According to ML-DFT (r2SCAN), a hexagonal FeAl2Si(10-12) slab (P63/mmc) has an E_vac − E_F of 4.32 eV. At the ML-DFT (r2SCAN) level, V4SnC3 (P63/mmc) shows an electrical resistivity at 300 K of 38.7 uOhm cm. According to ML-r2SCAN+U+rVV10, rhombohedral Ca2MnI6 (R-3) has a m_h* of 2.25 mₑ. According to ML-r2SCAN+rVV10, orthorhombic CuPdCl4 (Pbam) has an E_f of -0.70 eV atom⁻¹.